Machine-learning estimates for materials that may not exist

monolayer PdS2 on a ZrSiTe electrode; ML-r²SCAN+rVV10; unrelaxed separation energy per unit area: 0.27 J/m2
monolayer TiS3 on NbS2; ML-r²SCAN+rVV10; unrelaxed separation energy per unit area: 0.31 J/m2
monolayer PdSe2 on a NiTe2 electrode; ML-r²SCAN+rVV10; unrelaxed separation energy per unit area: 0.32 J/m2
monolayer GeSe on a Re(10-10) electrode; ML-r²SCAN+rVV10; unrelaxed separation energy per unit area: 3.87 J/m2
monolayer ZrSe3 on a Cu(111) electrode; ML-r²SCAN+rVV10; unrelaxed separation energy per unit area: 1.52 J/m2
monolayer HfSe2 on a Ni(100) electrode; ML-r²SCAN+rVV10; unrelaxed separation energy per unit area: 1.34 J/m2
monolayer InSe on an IrO2(110) electrode; ML-r²SCAN+rVV10; unrelaxed separation energy per unit area: 0.65 J/m2
monolayer ZrS3 on MoSi2(110); ML-r²SCAN+rVV10; unrelaxed separation energy per unit area: 1.48 J/m2